Approximate values: calculated results with some random noise added.

Estimated segregation free energy at grain boundaries (ΔF_seg) for Ge solute in W at 400 K (approximate DFT (r2SCAN)): about -1.08 eV.
Applied to vanadium solute in Mo at 500 K, approximate DFT (r2SCAN) gives the segregation free energy at grain boundaries (ΔF_seg) as about 0.1 eV.
With approximate DFT (r2SCAN), the segregation free energy at grain boundaries (ΔF_seg) for Pb solute in Ru at 400 K is -0.7 eV.
The table lists the approximate DFT (r2SCAN) segregation free energy at grain boundaries (ΔF_seg) for Ca solute in Ni at 550 K as about -1.4 eV.
Checked the approximate DFT (r2SCAN) segregation free energy at grain boundaries (ΔF_seg) for Mo solute in Rh at 500 K and got about -0.3 eV.
When In solute in Ru at 400 K is treated with approximate DFT (r2SCAN), the segregation free energy at grain boundaries (ΔF_seg) is about -0.78 eV.
Note that the approximate DFT (r2SCAN) segregation free energy at grain boundaries (ΔF_seg) for Sr solute in W at 850 K is -2.81 eV.
Turning to Te in Ag at 800 K, the approximate DFT (r2SCAN) segregation free energy at grain boundaries (ΔF_seg) amounts to -0.46 eV.
The entry for Nb solute in Cu at 500 K records the approximate DFT (r2SCAN) segregation free energy at grain boundaries (ΔF_seg) as -0.50 eV.
